Machine-learning estimates, not calculations

## VB (111) (CrB type) with a Pd (001) overlayer
ML-predicted r2SCAN+rVV10 results
remark: this method has passed no lab check, and failed one on pairs that react
reversible work per unit area to separate the interface into two free surfaces: 4.31 J m⁻²

## Rh (111) covered by Ru (10-11)
ML-predicted r2SCAN+rVV10 results
work per unit area to separate the interface into two free surfaces: 5.52 J m⁻²